Approximate values from a learned model for materials that may not exist:

[ML-r²SCAN+rVV10 with HSE06 band edges] Fm-3m Na2Te(110) on Pnma LaAsTe(100): valence offset (film less substrate) = -1.39 eV
[ML-r²SCAN+rVV10] C5H8FBrO3 [P2_12_12_1]: formation energy = -0.54 eV/atom
[ML-DFT-r2SCAN] C8H10BrN3O2 [Cc]: static dielectric constant = 4.29
[ML-r²SCAN+rVV10 with HSE06 band edges] monolayer α-In2Se3 (octahedral In down) on NiAl(110) (remark: this method failed a lab check): electron barrier = -0.15 eV